Surrogate-model predictions

- 3C-silicon carbide, migration of the Ni_C–V_C pair, q=+1: ML-estimated DFT-r2SCAN migration barrier 5.39 eV